YFeO3 in I41cd, (100) surface, from the bulk band edges / ML-r2SCAN / CBM depth below vacuum 3.26 eV
(0 1 0)-oriented gallium(III) sulfide surface in P-1, triclinic, from the bulk band edges / ML-r²SCAN+rVV10 / CBM depth below vacuum 3.98 eV
(1 5 0)-oriented Ca4NSbTe surface in Cmcm, orthorhombic, from the bulk band edges / ML-r2SCAN / CBM depth below vacuum 2.03 eV
Cu3NbTe3Se in R3m, (10-11) surface, from the bulk band edges / ML-HSE06 / CBM depth below vacuum 3.34 eV
(0 0 1)-oriented As4CdIn2Si surface in I-42m, tetragonal, from the bulk band edges / ML-HSE06 / CBM depth below vacuum 3.98 eV
(1 0 0)-oriented potassium tungstate surface in Pnma, orthorhombic, from the bulk band edges / ML-HSE06 / CBM depth below vacuum 0.42 eV
(1 1 2)-oriented InS4Sb surface in I-4, tetragonal, from the bulk band edges / ML-r2SCAN / CBM depth below vacuum 4.75 eV
(1 0 0)-oriented BrH2O2Tm surface in P2_1/m, monoclinic, from the bulk band edges / ML-HSE06 (remark: 4f levels left out) / CBM depth below vacuum 1.84 eV
(1 1 5)-oriented Cl2FMnRb surface in P4/mmm, tetragonal, from the bulk band edges / ML-r²SCAN+U / CBM depth below vacuum 1.99 eV
(0001)-oriented cobalt(III) sulfate surface in R-3, rhombohedral, from the bulk band edges / ML-HSE06 / CBM depth below vacuum 6.99 eV
(1 0 0)-oriented BaO3 surface in P-42_1m, tetragonal, from the bulk band edges / ML-HSE06 / CBM depth below vacuum 1.67 eV
CsRb5H6 in C2/m, (20-1) surface, from the bulk band edges / ML-HSE06 / CBM depth below vacuum 0.21 eV